# Neural-network predictions for possibly hypothetical materials (not first-principles results)

We ran ML-DD-RSH-CAM on a S antisite on the Zn site (S_Zn) in zinc thioaluminate in I-4 (remark: further charges may be stable) and found that its (0/-) charge transition level above the VBM is 2.65 eV.
We ran ML-r²SCAN+rVV10 with HSE06 band edges on F on Te's site in KTe in R3m (remark: further charges may be stable) and found that its (0/-) charge transition level above the VBM is 0.55 eV.
We ran ML-HSE06 on a F antisite on the O site (F_O) in AsOF in Pnma (remark: further charges may be stable) and found that its (0/-) charge transition level above the VBM is 3.21 eV.
When a H monovacancy (V_H) in C₄H₅AgAs₂ in P2₁/c is calculated with ML-r²SCAN+rVV10 with HSE06 band edges (remark: further charges may be stable), the (0/-) charge transition level above the VBM is 1.99 eV.
When Al-site Be (Be_Al) in orthorhombic trilithium hexafluoroaluminate is calculated with ML-HSE06 (remark: further charges may be stable), the (0/-) charge transition level above the VBM is 2.22 eV.
We ran ML-r²SCAN+rVV10 with HSE06 band edges on Tc on Ga's site in InGa2Sb3 in Cc (remark: further charges may be stable) and found that its (0/-) charge transition level above the VBM is 0.46 eV.
We ran ML-DD-RSH-CAM on O-site N (N_O) in BaGeTeO₆ in P312 (remark: further charges may be stable) and found that its (0/-) charge transition level above the VBM is 4.67 eV.
When O-site C (C_O) in strontium metasilicate in Pnma is calculated with ML-HSE06 (remark: further charges may be stable), the (0/-) charge transition level above the VBM is 3.53 eV.
When Sc-site Mg (Mg_Sc) in scandium niobate in Pnc2 is calculated with ML-r²SCAN with HSE06 band edges (remark: further charges may be stable), the (0/-) charge transition level above the VBM is 1.01 eV.
We ran ML-HSE06 on a Ge antisite on the N site (Ge_N) in chalcopyrite CaGeN₂ (remark: further charges may be stable) and found that its (0/-) charge transition level above the VBM is 2.19 eV.
When Se-site N (N_Se) in Rb₄Th₂(P₂Se₆)₃ in P-1 is calculated with ML-r²SCAN+rVV10 with HSE06 band edges (remark: further charges may be stable), the (0/-) charge transition level above the VBM is 0.63 eV.
When F on O's site in PtSe2O5 in C2/c is calculated with ML-r²SCAN+rVV10 with HSE06 band edges (remark: further charges may be stable), the (0/-) charge transition level above the VBM is 1.89 eV.
When Sc-site Fe (Fe_Sc) in scandium sesquisulfide in P-1 is calculated with ML-HSE06 (remark: further charges may be stable), the (0/-) charge transition level above the VBM is 0.96 eV.
When a P monovacancy (V_P) in Be₂Ge₂As₃P in C2 is calculated with ML-DD-RSH-CAM (remark: further charges may be stable), the (0/-) charge transition level above the VBM is 0.81 eV.
When a Te interstitial (Teᵢ) in In₂TeS₂ in I4₁md is calculated with ML-r²SCAN+rVV10 with HSE06 band edges (remark: further charges may be stable), the (0/-) charge transition level above the VBM is 2.11 eV.
When Mg-site La (La_Mg) in Mg₄Te₃S in Pmn2₁ is calculated with ML-r²SCAN+rVV10 with HSE06 band edges (remark: further charges may be stable), the (0/-) charge transition level above the VBM is 3.17 eV.